Estimated by a model fitted to DFT

## Cu2O, Ge_i, q = 0, cuprite
ML-estimated r2SCAN results
hopping barrier for long-range diffusion: 0.51 eV

## Y3Al5O12 (Ia-3d), interstitially diffusing S, q = +2, garnet
ML-predicted r2SCAN results
long-range migration barrier: 1.22 eV